ML-r²SCAN+rVV10 predicts that amorphous IGTO (In:Sn:Ga = 37:36:27) (remark: a learned potential made the glass) has a density ρ of 6.42 g/cm^3.
ML-r²SCAN+rVV10 on a learned potential's paths gives Al migration by the interstitial mechanism in AlInGa2Sb4 (P-4m2) (charge: 3, path: the easiest) a barrier height for migration of 0.77 eV.
ML-r²SCAN+rVV10 predicts that an Al$_{3}$Sc(111)/V-terminated A15-structured V$_{3}$Si(111) stack (remark: this method failed a lab check) has an interface separation energy of 3.17 J/m².
ML-r²SCAN+U gives the (001) surface of MnCoBiSbO$_{6}$ (P4mm, #99) (from the bulk band edges) an ionization potential of 4.65 eV.
ML-r2SCAN predicts that the (101) surface of CaAlP (Pnma) has a surface energy per unit area of 0.78 J/m².
ML-r²SCAN with HSE06 band edges gives the interface between Cr$_{3}$Ge and GaN(000$\bar{1}$) (remark: this method failed a lab check) an n-type barrier height of 0.88 eV.
an ML model of a dielectric-dependent hybrid + SOC predicts that the K$_{0.5}$Na$_{0.5}$TaO$_{3}$/KTaO$_{3}$ heterojunction, (001) orientation, at the in-plane lattice constant of LaGa$_{0.5}$Sc$_{0.5}$O$_{3}$ (remark: this method failed a lab check) has a conduction band offset ΔE$_{c}$ (positive if lower in K$_{0.5}$Na$_{0.5}$TaO$_{3}$) of -0.14 eV.
ML-r2SCAN predicts that the (Ni_Si + Si_Ni) defect complex in Sc$_{3}$Ni$_{2}$Si$_{3}$ (Cmcm, #63) (charge: 0) has an E$_{f}$ (close antisite pair) of 1.60 eV.
ML-r²SCAN+rVV10 with HSE06 band edges predicts that the Pb$_{2}$ZrTiO$_{6}$(110) [I4mm] [perovskite (100)]/Si(110) [Fd$\bar{3}$m] heterojunction, lattice match 2 has a valence band offset ΔE$_{v}$ (positive if lower in Si) of -2.22 eV.
ML-r²SCAN with HSE06 band edges predicts that K at the Ba position ($\mathrm{K_{Ba}}$) in Ba$_{3}$NiTa$_{2}$O$_{9}$ (P$\bar{3}$m1, #164) (remark: further charges may be stable) has a (0/-) level relative to the valence band maximum of 0.64 eV.
ML-r2SCAN gives ZrN (Fm$\bar{3}$m, #225) an intrinsic resistivity at 300 K of 13.8 μΩ cm.
ML-r²SCAN with hybrid band edges gives amorphous Sc$_{0.9}$Nb$_{0.1}$O$_{1.37}$N$_{0.15}$ on top of Si (remark: a learned potential made the glass; this method failed a lab check) a conduction-edge offset (barrier for electrons) of 1.12 eV.